# Surrogate-model predictions (not first-principles results)

Task: estimate the ML-r2SCAN+rVV10 result for Ca3Se2S (space group P-3m1).
Answer: hole effective mass 0.8 m_e

Task: estimate the ML-DFT (r2SCAN) result for PtP2O7 (space group P-1).
Answer: hole effective mass 4 m_e

Task: estimate the ML-HSE06 with spin-orbit coupling where it matters, averaged at 300 K result for GaSiHSe (space group Pnma).
Answer: average effective mass of holes with the HSE06 hybrid functional 0.6 m_e

Q: What does ML-r2SCAN+rVV10 give for Ti2GeO6 (space group Ibam)?
A: The hole effective mass is 4 m_e.